Machine-learning estimates, not calculations

## Ti3Ge (101)/Mg3P2O8 (011) interface
estimated r²SCAN+rVV10 results
remark: this method failed a lab check: work of separation
interfacial work of separation: 1.02 J/m^2

## AgMg (110) on NiSi (210)
estimated r²SCAN+rVV10 results
remark: this method has passed no lab check, and failed one on pairs that react
interfacial work of separation: 2.43 J/m^2

## Rh2P (100)/Pd7Se4 (010) interface
estimated r²SCAN+rVV10 results
interfacial work of separation: 2.73 J/m^2

## Nb3Au (100)/MgPd (111) interface
estimated r²SCAN+rVV10 results
interfacial work of separation: 3.5 J/m^2

## Mo2N (101)/Hf (10-10) interface
estimated r²SCAN+rVV10 results
interfacial work of separation: 4.77 J/m^2

## Ni3Se2 (10-11)/GaAs (100) interface
estimated r²SCAN+rVV10 results
remark: this method failed a lab check: work of separation
interfacial work of separation: 0.7 J/m^2

## TiRu (100)/SrTiO3 (100) interface
estimated r²SCAN+rVV10 results
remark: this method failed a lab check: work of separation
interfacial work of separation: 2.82 J/m^2

## P63/mmc Hf2S(10-12) on Fm-3m NaF(100)
estimated r²SCAN+rVV10 results
remark: this method failed a lab check: work of separation
interfacial work of separation: 0.95 J/m^2